Estimates for ideal, clean interfaces

* film of trigonal TiSe₂(0001) on hexagonal Ta₂GaC(0001): ML-predicted r²SCAN+rVV10 separation work 2.32 J m⁻²
* In(101) in contact with NbC(110) (rock salt type): ML-predicted r²SCAN+rVV10 (remark: this method has passed no lab check, and failed one on pairs that react) ideal work of separation (W_sep) 2.32 J m⁻²
* film of orthorhombic Sr₃Sn₂O₇(100) on monoclinic Ga₂O₃(100): ML-predicted r²SCAN+rVV10 separation work 0.85 J m⁻²
* film of rhombohedral RbYS₂(0001) on trigonal CaMg₂Sb₂(0001): ML-predicted r²SCAN+rVV10 separation work 0.18 J m⁻²
* film of cubic AuZn(110) on rhombohedral TlBiTe₂(0001): ML-predicted r²SCAN+rVV10 (remark: this method failed a lab check: work of separation) separation work 0.65 J m⁻²
* film of tetragonal CoPt(101) on tetragonal SnO(001): ML-predicted r²SCAN+rVV10 (remark: this method failed a lab check: work of separation) separation work 1.77 J m⁻²
* Ir(111) on V2C(110) (ζ-Fe2N structure): ML-predicted r²SCAN+rVV10 (remark: this method has passed no lab check, and failed one on pairs that react) ideal work of separation (W_sep) 5.31 J m⁻²
* film of CsCl-type YAg(100) on monoclinic HfTe₃(001): ML-predicted r²SCAN+rVV10 separation work 2.42 J m⁻²
* P63mc MoN(10-10) on F-43m AlP(110): ML-predicted r²SCAN+rVV10 (remark: this method failed a lab check: work of separation) separation work 2.54 J m⁻²
* film of tetragonal Pd₄S(001) on TaN(10-11) [P-62m]: ML-predicted r²SCAN+rVV10 separation work 3.5 J m⁻²
* Pa-3 PdSb2(100) on Fm-3m TaN(100): ML-predicted r²SCAN+rVV10 separation work 1.25 J m⁻²
* Na(110) in contact with TaSi₂(11−21) (C40 type): ML-predicted r²SCAN+rVV10 (remark: this method has passed no lab check, and failed one on pairs that react) ideal work of separation (W_sep) 1.29 J m⁻²
* film of rock-salt NbN(100) on trirutile-type Bi₂MgO₆(100): ML-predicted r²SCAN+rVV10 (remark: this method failed a lab check: work of separation) separation work 4.49 J m⁻²
* Zr(0001) in contact with Si₃N₄(10−10) (α-silicon nitride structure): ML-predicted r²SCAN+rVV10 (remark: this method failed its lab check) ideal work of separation (W_sep) 3.57 J m⁻²
* film of tetragonal TaRu(110) on cubic RuAl(111): ML-predicted r²SCAN+rVV10 separation work 5.24 J m⁻²
* Rh(111) in contact with VSi-terminated V₃Si(001) (A15 type): ML-predicted r²SCAN+rVV10 (remark: this method has passed no lab check, and failed one on pairs that react) ideal work of separation (W_sep) 5.79 J m⁻²